Within ML-DFT-HSE06, amorphous Al60Si40 oxynitride with 20% N (remark: a learned potential made the glass) is found to have a predicted bandgap with tail states of 4.51 eV.

Within ML-DFT-HSE06, a-(Al<sub>2</sub>O<sub>3</sub>)<sub>0.473</sub>(SiO<sub>2</sub>)<sub>0.473</sub>(La<sub>2</sub>O<sub>3</sub>)<sub>0.053</sub> (remark: a learned potential made the glass) is found to have a predicted bandgap with tail states of 5.52 eV.

a-Si<sub>11</sub>Sb<sub>12</sub>Se<sub>77</sub> (at.%) was studied in ML-DFT-HSE06 (remark: a learned potential made the glass), where its predicted bandgap energy with band tails omitted equals 2.01 eV.

Within ML-r²SCAN+D3, a-Ga<sub>68</sub>As<sub>23</sub>Te<sub>9</sub> (at.%) (remark: a learned potential made the glass) is found to have a predicted bandgap energy with band tails omitted of 1.53 eV.

Within ML-DFT-HSE06, a-Ga<sub>14</sub>Ge<sub>14</sub>As<sub>25</sub>Se<sub>47</sub> (at.%) (remark: a learned potential made the glass) is found to have a predicted bandgap energy with band tails omitted of 2.04 eV.

Within ML-DFT-HSE06, a-Ge<sub>15</sub>As<sub>34</sub>Se<sub>25</sub>S<sub>26</sub> (at.%) (remark: a learned potential made the glass) is found to have a predicted bandgap energy with band tails omitted of 2.31 eV.

amorphous S77La23 oxide was studied in ML-DFT-r2SCAN (remark: a learned potential made the glass), where its predicted bandgap with tail states equals 4.12 eV.

Within ML-r²SCAN+D3, a-Ga<sub>20</sub>Te<sub>11</sub>Se<sub>16</sub>S<sub>53</sub> (at.%) (remark: a learned potential made the glass) is found to have a predicted bandgap energy with band tails omitted of 1.19 eV.

Within ML-DFT-HSE06, amorphous Ge87Y13 oxide (remark: a learned potential made the glass) is found to have a predicted bandgap with tail states of 4.70 eV.

Within ML-DFT-r2SCAN, a-Si<sub>0.54</sub>Ta<sub>0.46</sub>O<sub>1.851</sub>N<sub>0.252</sub> (remark: a learned potential made the glass) is found to have a predicted bandgap with tail states of 2.99 eV.

amorphous Sb9Te53Ge38 was studied in ML-DFT-HSE06 (remark: a learned potential made the glass), where its predicted bandgap energy with band tails omitted equals 1.20 eV.

Within ML-r²SCAN+D3, a-Ga<sub>11</sub>Ge<sub>26</sub>Te<sub>42</sub>Se<sub>21</sub> (at.%) (remark: a learned potential made the glass) is found to have a predicted bandgap energy with band tails omitted of 1.11 eV.